## BaCu4S4 (R-3)
ML-DFT (r2SCAN) results
formation energy: -0.72 eV/atom

## Sc8IrC2O5 (I4/mmm)
ML-DFT (r2SCAN) results
formation energy: -2.45 eV/atom

## TaZr/amorphous SiO2 interface
ML-DFT (r2SCAN) results
remark: a learned potential made the glass
unrelaxed work of separation: 2.91 J/m²

## TiN(001)/LiCl(110)
ML-r2SCAN+rVV10 with HSE06 band edges results
electron barrier: 2.65 eV

## AlxGa1−xAs (x = 0.6875)/InP interface on a (001) GaAs substrate
ML-HSE06 + spin-orbit coupling results
remark: this method failed a lab check
hole barrier from the first layer into the second: -0.07 eV

## orthorhombic FeSe2(010) on orthorhombic Ca3SiO(001)
ML-r2SCAN+rVV10 results
remark: this method failed a lab check
work of separation: 1.67 J/m²

## monolayer WSSe (Se side down) on ZrSiS
ML-r2SCAN+rVV10 with HSE06 band edges results
remark: this method failed a lab check
electron barrier: 1.56 eV

## amorphous Mo72Si17P11 (at.%)
ML-DFT (r2SCAN) results
remark: a learned potential made the glass
density: 8.56 g/cm³